Estimated by a model fitted to DFT

According to ML-predicted HSE06, a complex of a substitutional Ta impurity at the In site and a substitutional Cd impurity at the In site in zinc blende InP (space group F4̄3m, No. 216) has a binding energy (positive if they attract) (Cd_In(-1) + Ta_In(+1) → Cd_In–Ta_In(0)) of 0.34 eV.